Surrogate-model predictions

ML-r²SCAN+rVV10 run on TaN (10-11) (P-62m)/hexagonal Ta2GaC (0001) junction finished: work of separation = 4.47 J/m²
ML-r²SCAN+rVV10 run on rutile IrO2 (110)/cubic HfC (100) junction finished: work of separation = 3.28 J/m²
ML-r²SCAN+rVV10 run on Fd-3m SrPd2(110) on Fd-3m La2Zr2O7(110) (remark: this method failed a lab check: work of separation) finished: work of separation = 1.12 J/m²
ML-r²SCAN+rVV10 run on hexagonal Ti2AlC (0001)/trigonal Pr2O3 (0001) junction (remark: this method failed a lab check: work of separation) finished: work of separation = 2.27 J/m²